Surrogate-model predictions

Compound & Case & Functional & Binding energy for all-neutral constituents [eV] \\
\hline
monoclinic HfO2 & Cu_Hf-Sr_Hf complex & ML-HSE06 & 1.51 \\